{"formula": "a-HfSiO4–Ba3Nb interface", "xc": "ML-r2SCAN", "remark": "a learned potential made the glass; this method failed a lab check", "metal gate effective work function [eV]": 3.61}
{"formula": "bilayer CaI2", "xc": "ML-r2SCAN+rVV10", "remark": "this method failed a lab check", "work of adhesion (Wad) [J m-2]": 0.163}
{"formula": "tetragonal Zr2AgSn", "sg": "No. 119", "xc": "ML-r2SCAN", "ΔHf [eV per atom]": -0.32}
{"formula": "triclinic MnCo2SiNi12", "sg": "No. 2", "xc": "ML-r2SCAN, quasi-harmonic to first order", "αV/3 at room temperature (r2SCAN) [ppm/K]": 11.1}
{"formula": "monoclinic Zn2Ge2AsP3", "sg": "No. 5", "case": "Zn diffusion via vacancies, ion charge: 2, path: the easiest", "xc": "ML-r2SCAN on a learned potential's paths", "migration barrier [eV]": 1.45}
{"formula": "tetragonal Zr4Pt5Cu", "sg": "No. 83", "xc": "ML-PBEsol", "bulk modulus B0 [GPa]": 191}
{"formula": "amorphous Ga64La22Si14 oxynitride with 50% N", "xc": "ML-r2SCAN", "remark": "a learned potential made the glass", "static dielectric constant ε0": 16.1}
{"formula": "RhTe2–monolayer GaTe interface", "xc": "ML-r2SCAN+rVV10", "unrelaxed work of separation W_sep [J m-2]": 0.28}
{"formula": "β-NaFeO2-type lithium indium disulfide", "case": "Li and In on each other's sites, charge: 0", "xc": "ML-r2SCAN", "formation energy of a close antisite pair [eV]": 1.11}
{"formula": "monoclinic Tb2HfV2Ge2Te3", "sg": "No. 11", "case": "(001)-oriented surface", "xc": "ML-r2SCAN", "surface energy σ [J m-2]": 0.27}
{"formula": "triclinic C9H15N5O3", "sg": "No. 2", "xc": "ML-r2SCAN+rVV10", "hole effective mass [m_e]": 8.9}
{"formula": "Sc2ZrN3", "sg": "C2/m", "xc": "ML-r2SCAN", "bulk modulus B0 [GPa]": 230}
{"formula": "amorphous Ta76Ga9Zr9La6 oxide", "xc": "ML-r2SCAN", "remark": "a learned potential made the glass", "static dielectric constant ε0": 18.4}
{"formula": "Cr(110) on a ZrN(110) substrate", "xc": "ML-r2SCAN+rVV10", "remark": "this method failed a lab check", "separation work [J m-2]": 3.64}
{"formula": "Ti", "sg": "P63/mmc", "case": "dilute Se solute", "xc": "ML-r2SCAN", "dissolution energy from the elemental solute [eV]": -1.10}
{"formula": "tetragonal KMg4Bi3", "sg": "No. 123", "case": "(103)-oriented surface, from the bulk band edges", "xc": "ML-HSE06", "VBM depth below vacuum [eV]": 3.90}